ML-DD-RSH-CAM predicts that Sb on Ge's site in GeS (Pnma) (remark: further charges may be stable) has a transition level above valence band (0/-1) of 1.46 eV.